Values estimated by a neural network for known or invented materials (not first-principles results)

We ran ML-DFT-r2SCAN on Mg₂HfC₂ (space group I4mm, No. 107) and found that its wavelength (dip in reflectance) is 420 nm.
We ran ML-HSE06 + SOC on the interface of GaSb with In₀.₄₃₇₅Al₀.₄₃₇₅Ga₀.₁₂₅As₀.₈₇₅P₀.₁₂₅, (001) orientation, at the in-plane lattice constant of AlAs₀.₅₆₂₅Sb₀.₄₃₇₅ and found that its predicted first layer's gap is 0.66 eV.